## (001)-oriented ordered TiGe<sub>0.5</sub>Si<sub>0.5</sub> surface (Amm2)
an ML model of the study of adsorption in HSE06 (starting from r2SCAN's structures) results
E<sub>ad</sub> of H using HSE06: -0.10 eV